Estimates, from a fitted model

Columns: ML-estimated formation enthalpy [eV/atom]; ML-estimated bulk modulus [GPa]
NaInF4 is -2.87, 63
Al$_{3}$Ti$_{2}$ is -0.43, 109
IrNa is 0.09, 94
Fe$_{15}$Si$_{4}$ is -0.19, 164
Y2Se3 is -2.14, 55
Tm2C2O2 is -2.33, 119
Cl$_{3}$HgRb is -1.41, 26.1
F$_{4}$LiSb is -2.65, 24.3
ordered K$_{0.5}$Rb$_{0.5}$F [R$\bar{3}$m] is -2.92, 30.2
In$_{0.07}$Sn$_{0.93}$Se is -0.43, 35.3
AgFe is 0.25, 113
In$_{7}$S$_{10}$ is -0.74, 61
NdO$_{5}$ScSe is -2.84, 89
Sc5Bi3 is -0.76, 70
Ce$_{2}$O$_{17}$S$_{7}$Tm$_{6}$ is -2.92, 110
FeMn$_{2}$Si is -0.28, 167
Bi$_{3}$LaO$_{4}$ is -1.80, 76